{"compound": "CaCuScSeS2", "space_group": "Cmcm", "method": "ML-r²SCAN", "low-frequency dielectric constant": 19.7}
{"compound": "Ca5H2Si2O8", "space_group": "P21/c", "method": "ML-r2SCAN, without spin-orbit coupling, over all directions", "me* [m₀]": 1.70}
{"compound": "GaAlSb2", "space_group": "R3m", "system": "silicon atom occupying a gallium lattice site (Si(Ga))", "method": "ML-r2SCAN+rVV10 with HSE06 band edges", "remark": "further charges may be stable", "(0/+) thermodynamic transition level above the valence band edge [eV]": 1.04}
{"compound": "Sr7Hf7SiBi14O44", "space_group": "R3", "system": "(0001) surface", "method": "ML-r²SCAN", "ionization potential [eV]": 4.67}